Approximate values from a learned model for real and hypothetical materials

ML-r²SCAN run on Nb2HfC3 [P-3m1] finished: plasma frequency = 5.59 eV
ML-r2SCAN+rVV10 run on Cs3Bi2ScS6 [C2/m] finished: estimated band gap = 2.16 eV
ML-r²SCAN run on melt-quenched amorphous La0.47Sr0.32Zr0.21O1.445 (remark: a learned potential made the glass) finished: static dielectric constant = 21.3
ML-r2SCAN+rVV10 with HSE06 band edges run on R3m MoS2(0001) on F-43m CdTe(110) finished: valence offset (film less substrate) = -0.16 eV
ML-r2SCAN+U run on HgCuO2 [P41212], Hg and Cu on each other's sites, charge: 0 finished: energy to exchange two nearby atoms = 1.37 eV
ML-r²SCAN run on Yb/H-terminated diamond(100) metal-semiconductor junction finished: interface energy = 1.05 J/m²
ML-r²SCAN run on Rh alloyed with Bi (T = 400 K) finished: free energy of segregation to grain boundaries = -0.97 eV
ML-r2SCAN+rVV10 run on Os3Hg5Ni3Re2Ti3 [P4/mmm] finished: bulk modulus = 135 GPa
ML-HSE06 run on melt-quenched amorphous silicon strontium aluminum oxynitride (Sr/(Si+Sr+Al) = 0.17, Al/(Si+Sr+Al) = 0.14, N/(N+O) = 0.13) (remark: a learned potential made the glass) finished: estimated gap with tail states = 4.76 eV
ML-r²SCAN run on Sc3CoC4 on Ge(111) finished: interface energy = 0.14 J/m²
ML-r2SCAN+rVV10 run on melt-quenched amorphous La0.43Ti0.39Zr0.18O1.785 (remark: a learned potential made the glass) finished: Young's modulus = 100 GPa
ML-r²SCAN run on Hf5Cs4O12 [P-3m1] finished: electronic permittivity by r2SCAN = 3.61
ML-r2SCAN+rVV10 run on ZnNaRb3As2H2 [P3m1] finished: hole mass = 1.62 m_e
ML-r2SCAN+rVV10 run on Cmc21 Sr2Nb2O7(010)/Fd-3m Ge(100) stack (remark: this method failed a lab check) finished: work of separation = 0.73 J/m²
ML-r²SCAN run on melt-quenched amorphous Ge0.14Te0.43S0.43 (remark: a learned potential made the glass) finished: static dielectric constant = 15.5
an ML model of a learned potential run on amorphous Ge32Sb25S35Se8 finished: density = 4.33 g/cm³